Estimates, from a fitted model

# ML-estimated band gap [eV]; ML-estimated shear modulus [GPa]; ML-estimated Debye temperature [K]
Rb4Cd13Ge3As14: 0.78 18.4 192
CsSbSe4: 1.72 8.2 137
GdLuO3: 5.77 80 394
Ca3DyS4Br: 3.27 27.0 295
TaTi3Ag3S10: 0.61 30.2 274
Te0.95Se0.05S2: 1.78 10.8 176
Gd1.97Y0.03O3: 5.47 59 371
Li10CaEu3Mn3N10: 1.12 59 480